# Surrogate-model predictions (not first-principles results)

Sc₃NBr₄ (space group No. 42) by ML-r2SCAN+rVV10 → predicted direct band gap 0.43 eV
Zn₄TeO₃ (space group No. 25) by ML-HSE06+D3 → predicted direct band gap 1.14 eV